Approximate values from a learned model for known or invented materials:

| formula | space group | functional | result |
|---|---|---|---|
| YScCu10 | Pmmm, No. 47 | ML-r2SCAN meta-GGA | bare plasma frequency ω_pl 5.3 eV |
| TiNbFe3Si | P63/mmc, No. 194 | ML-r2SCAN meta-GGA | predicted electronic band gap 0.0 eV |